Surrogate-model predictions

formula & symmetry & case & theory & remark & result \\
\hline
polar orthorhombic hafnia & - & diffusion of Hf-site B via Hf vacancies, net charge -5 & ML-r2SCAN meta-GGA & - & migration barrier 2 eV \\
Si & Fd-3m & Cr migration by the interstitial mechanism, diamond-cubic, charge +1 & ML-predicted r2SCAN meta-GGA & - & migration barrier 0.79 eV \\
h-boron nitride & P6$_3$/mmc, #194 & Cl substitutional on N paired with an Al substitutional on B (Cl$_{\mathrm{N}}$–Al$_{\mathrm{B}}$) & ML-estimated HSE06 hybrid DFT & shallow levels aren't counted & (0/-) thermodynamic transition level above the valence band edge 4.58 eV \\
wurtzite gallium nitride & P6$_3$mc, #186 & vanadium interstitial paired with a F interstitial & ML-predicted HSE06 hybrid DFT & - & binding energy E$_b$ for F$_{\mathrm{i}}^{-}$ + vanadium$_{\mathrm{i}}^{+}$ → (F$_{\mathrm{i}}$-vanadium$_{\mathrm{i}}$)$^{0}$ (> 0 is attractive) 1.07 eV \\